Task: estimate the ML-r²SCAN+rVV10 with HSE06 band edges result for the Bi (0001)/monolayer phosphorene junction (remark: this method failed a lab check).
Answer: electron injection barrier 0.48 eV

Q: What does ML-r²SCAN+rVV10 with HSE06 band edges give for the ZrSiS/monolayer SnS junction (remark: this method failed a lab check)?
A: The electron injection barrier is 1.63 eV.

Task: estimate the ML-r²SCAN+rVV10 with HSE06 band edges result for the As (01-12)/monolayer HfS<sub>2</sub> junction (remark: this method failed a lab check).
Answer: electron injection barrier 0.25 eV

Q: What does ML-r²SCAN+rVV10 with HSE06 band edges give for monolayer ZrS2 on Cu(110) (remark: this method failed a lab check)?
A: The electron injection barrier is 0.35 eV.